{"formula": "CaZnOSe", "sg": "P63mc", "case": "Se on Ca's site, in the growth that favours it most", "xc": "ML-r²SCAN with HSE06 band edges", "remark": "further charges may be stable", "defect formation energy at mid-gap [eV]": 2.57}
{"formula": "tetragonal LaAg5F8", "sg": "I-4m2", "case": "Zr_La", "xc": "an ML model of the study of a defect (r²SCAN, against HSE06's band edges)", "remark": "further charges may be stable", "E_form (mid-gap Fermi level, growth conditions favoring the defect) [eV]": 0.87}